Estimated by a model fitted to DFT

Compound  Case  Theory  Result
m-HfO2  Na substituting for Hf next to a C atom at an interstitial site  ML-HSE06  association energy for Na_Hf(-1) + C_i(+4) → Na_Hf–C_i(+3) 2.23 eV
wurtzite GaN  oxygen replacing a nitrogen atom beside an arsenic atom occupying a gallium site  estimated HSE06  binding energy (positive if they attract) (As_Ga(0) + O_N(+1) → As_Ga–O_N(+1)) 0.88 eV